Estimates from a network trained on simulations for known or invented materials (not calculations)

ML-r²SCAN with spin–orbit coupling predicts that CaCeSi₂O₇ (space group C2) has a conduction-band spin splitting of 6.5 meV.

ML-r²SCAN with spin–orbit coupling predicts that KLi₂InF₆ (space group R3) has a conduction-band spin splitting of 0.0 meV.

ML-r²SCAN with spin–orbit coupling gives K₂TiSi₆O₁₅ (space group P2₁) a conduction-band spin splitting of 0.2 meV.

ML-r²SCAN with spin–orbit coupling predicts that CdY2Cl4 (space group Pbam) has a conduction-band spin splitting of 0.0 meV.

ML-r²SCAN with spin–orbit coupling gives ZnSnP₁₄ (space group Pnma) a conduction-band spin splitting of 0.0 meV.

ML-r²SCAN with spin–orbit coupling predicts that CaCSi₂O₇ (space group R3m) has a conduction-band spin splitting of 0.0 meV.

ML-r²SCAN with spin–orbit coupling gives LaSnAgS3 (space group P212121) a conduction-band spin splitting of 12.1 meV.

ML-r²SCAN with spin–orbit coupling gives C₁₁H₁₀F₂O₂ (space group P-1) a conduction-band spin splitting of 0.0 meV.

ML-r²SCAN with spin–orbit coupling gives Fr6NaHo3Br16 (space group P-42m) a conduction-band spin splitting of 0.0 meV.

ML-r²SCAN with spin–orbit coupling gives TmIn2AlS6 (space group C2/c) a conduction-band spin splitting of 0.0 meV.

ML-r²SCAN with spin–orbit coupling predicts that SnTcO₄ (space group I4₁md) has a conduction-band spin splitting of 0.1 meV.

ML-r²SCAN with spin–orbit coupling predicts that Bi₃Ag₃GeS₈ (space group R-3m) has a conduction-band spin splitting of 0.0 meV.